Rough figures, taken from calculations and perturbed at random.

As for a gallium-for-tin substitution paired with hydrogen in an interstitial position in tetragonal SnO, the binding energy Eb (isolated defects minus complex) for Ga_Sn (q = -1) + H_i (q = +1) ⇌ (Ga_Sn-H_i) (q = 0) with approximate HSE06 comes out at 1.89 eV.
Here the binding energy Eb (isolated defects minus complex) for V_Hf (q = -1) + H_i (q = +1) ⇌ (V_Hf-H_i) (q = 0) for a hafnium vacancy paired with hydrogen in an interstitial position in ordered Hf0.5Zr0.5O2 (Pc, no. 7, alloy in an ordered configuration) (remark: the host may rearrange around v_Hf–H_i(0); the host may rearrange around v_Hf(-1); v_Hf can rearrange into a lower defect) is given by approximate HSE06 as 1.33 eV.
Next is B on N's site next to C on N's site in h-BN (P63/mmc), where approximate HSE06 puts the binding energy Eb (isolated defects minus complex) for B_N (q = 0) + C_N (q = -1) ⇌ (B_N-C_N) (q = -1) at about -0.03 eV.
In the approximate HSE06 description of a boron-for-silicon substitution paired with a germanium-for-silicon substitution in alpha-quartz SiO2 (remark: the host may rearrange around B_Si–Ge_Si(-3); some electrons of B_Si–Ge_Si(-3) may be the host's own; B_Si–Ge_Si(-3) may not be converged), the binding energy Eb (isolated defects minus complex) for Fermi level at the conduction band minimum is 0.89 eV.
At the approximate r²SCAN level, the binding energy Eb (isolated defects minus complex) for C_Si (q = 0) + Zn_Si (q = 0) ⇌ (C_Si-Zn_Si) (q = 0) for a substitutional carbon impurity paired with a substitutional zinc impurity in diamond cubic Si (Fd-3m, no. 227) is 0.43 eV.
The approximate PBE0 binding energy Eb (isolated defects minus complex) for Ga_Hf (q = -1) + N_O (q = +4) ⇌ (Ga_Hf-N_O) (q = +3) for Ga on Hf's site next to N on O's site in HfZrO4 (Pc, an ordered alloy) is about 3.00 eV.
The approximate r²SCAN binding energy Eb (isolated defects minus complex) for Si_Hf (q = -2) + Cu_i (q = +1) ⇌ (Si_Hf-Cu_i) (q = -1) for a silicon-for-hafnium substitution paired with copper in an interstitial position in m-HfO2 (remark: some electrons of Si_Hf(-2) may be the host's own) is about 2.51 eV.
The approximate PBE0 value of the binding energy Eb (isolated defects minus complex) for Hf_Al (q = +1) + V_O (q = +1) ⇌ (Hf_Al-V_O) (q = +2) for Hf on Al's site next to a vacancy of O in rhombohedral LaAlO3 (R-3c) is about -0.3 eV.
Within approximate HSE06, the binding energy Eb (isolated defects minus complex) for C_Ga (q = +1) + Zn_Ga (q = -1) ⇌ (C_Ga-Zn_Ga) (q = 0) for C on Ga's site next to Zn on Ga's site in wurtzite GaN (P63mc) comes to about 0.69 eV.
